Estimates, from a fitted model

Sr2NiAg2Te4O10    ML-estimated refractive index n    2.13